Calculated results with some random noise added

Task: estimate the approximate HSE06 result for interstitially diffusing S carrying total charge +2 in InGaZnO4 (ordered crystalline).
Answer: hopping barrier for long-range diffusion (along [0 1 0]) 1.7 eV

Q: What does approximate HSE06 give for the nearest-neighbour pair of the Sn_Hf substitutional defect and substitutional C on the O site in monoclinic HfO2 (remark: the host may rearrange around C_O–Sn_Hf(+6); C_O–Sn_Hf(+6) may not be converged)?
A: The energy of the +6/+4 transition below the conduction band bottom is 4.41 eV.

Q: What does approximate HSE06 give for Be on C's site next to Be on C's site in diamond?
A: The binding energy (positive if they attract) (Be_C(-1) + Be_C(-1) → Be_C–Be_C(-2)) is 2.57 eV.

Task: estimate the approximate HSE06 result for the +1 state of interstitial Co in Cu2O (cuprite, unpaired electrons: 2) (remark: The search reached its limit of time before it had tried every likely hop, so a lower path is likelier than usual).
Answer: migration enthalpy (in all three dimensions) 0.52 eV

Q: What does approximate HSE06 give for the Mg_Ga-N_As pair in zinc-blende GaAs?
A: The pair binding energy (Mg_Ga(-1) + N_As(0) → Mg_Ga–N_As(-1)) is 1.12 eV.

Q: What does approximate HSE06 give for a H_i interstitial beside a vacant Si site in β-Si3N4 (P63/m) (remark: the host may rearrange around v_Si–H_i(0); the host may rearrange around v_Si–H_i(-1))?
A: The location of ε(0/-1) above the valence band edge is 1.25 eV.

Task: estimate the approximate HSE06 result for a single S atom replacing O next to the Zn vacancy in wurtzite ZnO (P63mc) (remark: S_O–v_Zn can rearrange into a lower defect).
Answer: Fermi-level-dependent binding energy at mid-gap 1.26 eV

Task: estimate the approximate HSE06 result for the nearest-neighbour configuration of the F_i defect and the Cl-on-C substitution in 4H-SiC.
Answer: stabilization energy of the pair in Cl_C(+1) + F_i(-1) → Cl_C–F_i(0) 1.53 eV

Q: What does approximate HSE06 give for a V_Zr vacancy in zircon-type ZrSiO4 (remark: v_Zr(-4) may not be converged)?
A: The ε(-2/-4) − E_V is 1.99 eV.

Q: What does approximate HSE06 give for a Ta_Sn substitution next to substitutional Zn on the Sn sublattice in rutile SnO2 (P42/mnm)?
A: The transition level below conduction band (+1/0) is 2.41 eV.

Q: What does approximate HSE06 give for the Ta_Zr-V_Zr complex in monoclinic ZrO2 (P21/c) (remark: the host may rearrange around Ta_Zr–v_Zr(+1); the host may rearrange around v_Zr(0); v_Zr can rearrange into a lower defect)?
A: The pair binding energy (Ta_Zr(+1) + v_Zr(0) → Ta_Zr–v_Zr(+1)) is 0.08 eV.

Task: estimate the approximate HSE06 result for Fe on Ga's site next to Ge on Ga's site in wurtzite GaN.
Answer: binding energy in the neutral charge state 0.83 eV

Task: estimate the approximate HSE06 result for N on O's site next to Ti on Ga's site in beta-Ga2O3 (remark: N_O–Ti_Ga(+5) may not be converged; N_O–Ti_Ga(+4) may not be converged; the host may rearrange around N_O–Ti_Ga(+5)).
Answer: transition level above valence band (+5/+4) 0.22 eV

Q: What does approximate HSE06 give for B at a site normally held by Ge adjacent to a single O interstitial in α-Ge?
A: The binding energy (positive if they attract) (Fermi level at mid-gap) is 1.17 eV.

Task: estimate the approximate HSE06 result for the Ti-on-Al substitution as a nearest neighbour of C substituting for N in wurtzite AlN.
Answer: association energy for C_N(0) + Ti_Al(+1) → C_N–Ti_Al(+1) 0.35 eV

Task: estimate the approximate HSE06 result for La on Hf's site next to a vacancy of O in hafnon, HfSiO4.
Answer: fixed-charge binding energy for La_Hf(-1) + v_O(-1) → La_Hf–v_O(-2) 0.33 eV